ordered BaRh₂Sb₁.₅As₀.₅ (P4̄m2) by ML-r2SCAN meta-GGA -> single-crystal elastic constant C66 22.1 GPa
V₄Si₃Br₂ (Cc) by ML-r2SCAN+rVV10 -> single-crystal elastic constant C66 49.0 GPa
Ba₃RuO₆ (P2₁/c) by ML-r2SCAN+rVV10 -> single-crystal elastic constant C66 36.1 GPa
Ru₂TaSi₃ (P4/mmm) by ML-r2SCAN meta-GGA -> single-crystal elastic constant C66 90.4 GPa
C₂H₄N₃O₄AsZn (Pca2₁) by ML-r2SCAN+rVV10 -> single-crystal elastic constant C66 10.9 GPa
Ba₃Mg₁₅Tc₃Ni₇ (P2₁/m) by ML-r2SCAN meta-GGA -> single-crystal elastic constant C66 27.4 GPa
Ba₃Ge₄HBrO₉ (Cc) by ML-r2SCAN+rVV10 -> single-crystal elastic constant C66 23.7 GPa
In2Bi (P4/nmm) by ML-r2SCAN meta-GGA -> single-crystal elastic constant C66 11.8 GPa
SrP₂Al₅ (Immm) by ML-r2SCAN meta-GGA -> single-crystal elastic constant C66 46.6 GPa
Sc₄MnCuP₆Ir₄Au₄ (C2/m) by ML-r2SCAN meta-GGA -> single-crystal elastic constant C66 58.1 GPa
Ti₂Ni₂Pt₂MgAl (P4̄m2) by ML-r2SCAN meta-GGA -> single-crystal elastic constant C66 17.0 GPa
Sc₂CoPdGa₄ (Amm2) by ML-r2SCAN meta-GGA -> single-crystal elastic constant C66 90.5 GPa
ScRhMgSi₂ (I4̄m2) by ML-r2SCAN meta-GGA -> single-crystal elastic constant C66 70.9 GPa
Ra₂Pt₅P₂ (P2/c) by ML-r2SCAN meta-GGA -> single-crystal elastic constant C66 28.5 GPa
BaSr₅MgAl₆Au₆ (C222) by ML-r2SCAN meta-GGA -> single-crystal elastic constant C66 23.0 GPa
Pd₃Sb₂Se₂ (C2/m) by ML-r2SCAN meta-GGA -> single-crystal elastic constant C66 23.6 GPa